RhCuF₅ (C2/c, #15), (10-2) facet, from the bulk band edges by ML-r2SCAN+U => ionization energy 7.37 eV
Sn₂ScO₄ (C2/c, #15), (311) facet, from the bulk band edges by ML-r²SCAN => ionization energy 5.21 eV
MoP₂S₇ (Fddd, #70), (101) facet, from the bulk band edges by ML-HSE => ionization energy 6.41 eV
Ba(ClN₄)₂·3H₂O (P6₃/m, #176), (12-30) facet, from the bulk band edges by ML-HSE => ionization energy 7.56 eV
Ca₂NiAs₂F₁₆ (P1, #1), (100) facet, from the bulk band edges by ML-r²SCAN => ionization energy 9.28 eV
Ag₂GeTe₂S (Cmc2₁, #36), (100) facet, from the bulk band edges by ML-r2SCAN+rVV10 => ionization energy 5.00 eV
trisodium antimonate (Na₃SbO₄) (P2/c, #13), (010) facet, from the bulk band edges by ML-r²SCAN => ionization energy 5.15 eV
Y₃MoN₅ (C2/m, #12), (311) facet, from the bulk band edges by ML-HSE => ionization energy 4.57 eV
BaNiInO₄ (P2₁3, #198), (110) facet, from the bulk band edges by ML-HSE => ionization energy 5.70 eV
La2Zn2S5 (Pnma), (100) surface, from the bulk band edges by ML-HSE => ionization energy 5.75 eV
SrSiS₃ (C2/m, #12), (42-3) facet, from the bulk band edges by ML-HSE => ionization energy 6.50 eV
C₉H₁₁NO₅S (P2₁, #4), (10-3) facet, from the bulk band edges by ML-HSE => ionization energy 6.90 eV
HfPO₃N (P4₁, #76), (110) facet, from the bulk band edges by ML-HSE => ionization energy 7.81 eV
ZnCaSe2 (P-4m2), (001) surface, from the bulk band edges by ML-r²SCAN => ionization energy 5.88 eV
Ba₂SmMgN₃ (P-1, #2), (-111) facet, from the bulk band edges by ML-r²SCAN (remark: 4f levels left out) => ionization energy 2.11 eV
MoW₂Au₆O₁₈ (P31m, #157), (21-30) facet, from the bulk band edges by ML-HSE => ionization energy 8.52 eV
ScIn₃Se₆ (C2/m, #12), (001) facet, from the bulk band edges by ML-HSE => ionization energy 6.31 eV
Rb₂PoBr₆ (Fm-3m, #225), (110) facet, from the bulk band edges by ML-HSE => ionization energy 7.10 eV
Sn₂Ge₃As₄S₁₂ (I4mm, #107), (102) facet, from the bulk band edges by ML-r2SCAN+rVV10 => ionization energy 5.65 eV
thulium sesquioxide (Tm₂O₃) (R-3c, #167), (01-12) facet, from the bulk band edges by ML-r2SCAN+U (remark: 4f levels left out) => ionization energy 5.48 eV
PbAs₂O₇ (P-1, #2), (010) facet, from the bulk band edges by ML-HSE => ionization energy 10.16 eV
Sr2AlNO6 (Fm-3m), (311) surface, from the bulk band edges by ML-r²SCAN => ionization energy 5.24 eV
Ag₂TeS₃ (Cc, #9), (010) facet, from the bulk band edges by ML-r²SCAN => ionization energy 5.84 eV
ZrH2Po (R3m), (11-20) surface, from the bulk band edges by ML-HSE => ionization energy 4.27 eV
indium tellurate (In₂TeO₆) (P4₂/mnm, #136), (111) facet, from the bulk band edges by ML-HSE => ionization energy 8.28 eV
HfCN₂ (R-3m, #166), (11-20) facet, from the bulk band edges by ML-r²SCAN => ionization energy 5.15 eV
CdSe₂O₅ (C2/c, #15), (131) facet, from the bulk band edges by ML-r²SCAN => ionization energy 6.65 eV
ZrV₆O₁₇ (Pmmn, #59), (110) facet, from the bulk band edges by ML-r²SCAN => ionization energy 8.77 eV
AlP (F-43m), (100) surface, from the bulk band edges by ML-HSE => ionization energy 5.99 eV
cesium neodymium tetraphosphate (CsNdP₄O₁₂) (P2₁, #4), (10-1) facet, from the bulk band edges by ML-r²SCAN (remark: 4f levels left out) => ionization energy 7.89 eV
MgHgSe₂ (I-42d, #122), (100) facet, from the bulk band edges by ML-r2SCAN+rVV10 => ionization energy 6.30 eV
C₆H₃B₃F₉Cs₃ (P-1, #2), (001) facet, from the bulk band edges by ML-r2SCAN+rVV10 => ionization energy 6.31 eV